Estimates, from a fitted model

compound | ML-estimated bandgap [electron-volts]
GaAs0.49P0.51 (F-43m, #216), 1.99
Ti0.96Ge0.04O2, 3.24
Cu1.29Ag0.71ZnSnSe4, 0.99
Er0.2Gd0.8OF, 6.47
Li1.1Cu0.9ZnSnSe4, 1.25
I-42m Ag2HgSiTe4, 0.81
Zr0.99Cu0.01Se2, 1.11
Nb0.1Bi0.9I3, 1.50
SrLi3.99K0.01B2O6, 6.65
RbYSe2, 3.23
K0.06Li0.94Na3Ir2O6, 0.32
V0.2TePb0.8, 0.24
CaGe2P2, 1.01
TlAuI3, 1.09
Gd0.02Dy0.98H3O3, 5.65
Ni0.1365Zn2.5935Al0.18N2, 1.95
Zn0.65Ca0.35O, 3.95
Li0.11Na0.89NbO3, 3.47
CsZr0.32W1.68O6 (Fd-3m, #227), 3.47
CdBiO2F, 3.09
Sr8.007Ge2.043Bi7.949Te18Se6, 0.39
Sr2BaSO6, 5.56
Zn3W2N5, 1.07
B2Pb3Cl12, 4.24
CaTlFeF6 (P-31c, #163), 3.46
R-3m HgCl1.94Bi0.06, 3.86
Cs2HgGe3Te8, 1.10
BaZnGeTe4, 1.11
Sr2TmTcO6, 0.99
BaAg2SnTe4, 0.88
AlZnAsO, 1.97
Ba1.33Ca0.67C2O6, 6.30